Values estimated by a neural network for known or invented materials:

Task: estimate the ML-r2SCAN meta-GGA result for Ba3PdAl2 (space group P4/mmm).
Answer: interband ε2 (1 eV) 22.8